Surrogate-model predictions

Compound, Theory, Remark, Work of separation [J/m²]
Fe3Al(110)/InP(110) junction, ML-predicted r²SCAN+rVV10, this method failed a lab check: work of separation, 2.3
Pd(110)/TaSi2(10-11) junction, ML-predicted r²SCAN+rVV10, -, 4.6
ScB12(111)/Ga4GeO8(20-1) junction, ML-predicted r²SCAN+rVV10, this method failed a lab check: work of separation, 1.2
HoN(100)/Sr3SiO(100) junction, ML-predicted r²SCAN+rVV10, -, 0.8
Ti(10-10)/Pt3Si(110) junction, ML-predicted r²SCAN+rVV10, -, 5.2
MgTe(10-10)/Bi2Te3(0001) junction, ML-predicted r²SCAN+rVV10, -, 0.3
Hf2Te(001)/NbRu(101) junction, ML-predicted r²SCAN+rVV10, -, 2.5
PtSn(10-11)/NbO(100) junction, ML-predicted r²SCAN+rVV10, -, 3.4
Rh(111) on ZrC(001) (rock salt structure), ML-predicted r²SCAN+rVV10, "this method has passed no lab check, and failed one on pairs that react", 3.7
ferroelectric orthorhombic HfO2(100)/BaGeF6(10-10) junction, ML-predicted r²SCAN+rVV10, -, 0.7
Ce(001) on La-ended La2SiO5(010) (X1 oxyorthosilicate structure), ML-predicted r²SCAN+rVV10, this method failed a lab check: a work of adhesion's change between two substrates, 1.5
Ta(100)/Ni3Sn4(20-1) junction, ML-predicted r²SCAN+rVV10, -, 3.6
Pnma TiSi(001) on P63/mmc Tc(10-11), ML-predicted r²SCAN+rVV10, -, 4.6
Ir4Si5(001)/Pt6Si5(001) junction, ML-predicted r²SCAN+rVV10, -, 3.5
NbSi2(10-10)/YB12(110) junction, ML-predicted r²SCAN+rVV10, -, 3.5
P3121 Te(10-10) on P4/nmm LaOF(001), ML-predicted r²SCAN+rVV10, -, 0.3